Surrogate-model predictions

| formula | theory | work of separation W_sep [J/m^2] |
|---|---|---|
| P63/mcm Ti5Si3(10-11) on Pnma Ni2Si(101) | ML-r²SCAN+rVV10 | 4.4 |
| P4/mmm BaNb4O6(001) on P63mc MoN(10-10) | ML-r²SCAN+rVV10 | 2.1 |